Estimates, from a fitted model

Columns: ML-estimated rigidity [GPa]; ML-estimated bulk modulus [GPa]; ML-estimated room-temperature thermal conductivity [W/(cm K)]; ML-estimated highest phonon frequency [cm⁻¹]; ML-estimated formation enthalpy [eV atom⁻¹]
Ti8Rh 39.1 119 0.067 295 -0.20
Ni$_{3.04}$Al$_{0.8536}$Si$_{0.0264}$Ta$_{0.08}$ 83 184 0.21 343 -0.40
MnFe (Pm$\bar{3}$m, No. 221) 84 142 0.31 250 -0.02
CsSmS$_{3}$O$_{8}$ 15.0 29.0 0.014 1105 -2.1
Mn$_{2}$GaB$_{2}$ 94 129 0.12 788 -0.35
Sm$_{2}$Pt$_{2}$O$_{7}$ 86 209 0.057 667 -2.2
Mg2Pd 28.0 67 0.65 283 -0.51
Gd$_{3}$InAs$_{4}$ 39.4 73 0.024 205 -1.2
Ca$_{0.94}$Yb$_{0.06}$ 8.3 18.0 0.74 175 -0.04
PCl$_{5}$ (phosphorus pentachloride) 4.45 7.5 0.012 608 -0.75
Re$_{4}$Ni$_{2}$Pb$_{3}$O$_{22}$ 28.5 60 0.023 952 -1.4
NbGaS$_{4}$ 19.9 33.1 0.023 458 -1.0
Li2Mg5Si3As2P6 33.6 59 0.034 490 -0.62
Al$_{0.776}$Ga$_{0.024}$Co$_{6.32}$W$_{0.88}$ 100 209 0.20 311 -0.10
TiSn$_{2}$ 55 92 0.27 239 -0.34
ErNiGa$_{5}$ 49.5 93 0.36 261 -0.48
Ni4Sb8.21Sn3.79 39.8 73 0.23 211 -0.24
FeSi$_{3}$AgO$_{8}$ 36.8 93 0.023 1148 -2.5
AgCoCl$_{3}$ 9.1 26.7 0.008 299 -0.9
Ba$_{0.94}$Sr$_{0.06}$SO$_{4}$ 22.0 57 0.022 1194 -2.5
CsErF$_{4}$ 19.3 42.0 0.017 451 -4.0
C$_{6}$H$_{7}$N$_{4}$Ta 9.3 12.8 0.032 3409 -0.06
Zr$_{1.2}$Ti$_{0.8}$SnC 84 149 0.26 566 -0.8
LiFeF$_{4}$ 34.3 61 0.039 622 -2.8
HfNiBi 48.9 111 0.12 215 -0.41
InPt 49.4 138 0.44 179 -0.55
Sm$_{1.94}$Gd$_{0.06}$SrAl$_{2}$O$_{7}$ 108 169 0.034 744 -3.6
Ba$_{0.92}$Ni$_{4}$Sb$_{10.17}$Sn$_{1.83}$ 42.4 77 0.11 220 -0.31
C$_{4}$Sc$_{4}$Si (P6$_{3}$mc, No. 186) 94 147 0.12 829 -0.73
SrDy$_{2}$Ga$_{2}$O$_{7}$ 77 160 0.029 735 -3.1
HfB0.938Al0.029 150 198 0.31 691 -0.8
TiAs$_{4}$ 58 88 0.039 304 -0.42